Estimated by a model fitted to DFT

4H-silicon carbide in P6₃mc, #186, complex of an In-on-Si substitution and a Mg-on-C substitution (In_Si–Mg_C); ML-HSE06; binding energy of the complex (> 0 is attractive) for neutral pair from neutral constituents: 2 eV
germanium, vacancy-assisted diffusion of substitutional I on Ge sites, q = -2; estimated r2SCAN; migration barrier: 1.38 eV
monoclinic zirconium dioxide in P2₁/c, #14, complex of a C-on-O substitution and a Cr interstitial defect (C_O–Crᵢ); ML-estimated HSE06 (remark: shallow levels aren't counted); (+6/+4) transition level above the valence band: 2.22 eV
IGZO in P2/m, #10, complex of a Ba-on-Zn substitution and a H interstitial defect (Ba_Zn–Hᵢ), ordered alloy; surrogate HSE06; binding energy of the complex (> 0 is attractive) for Ba_Zn× + Hᵢ• → (Ba_Zn-Hᵢ)•: 0.31 eV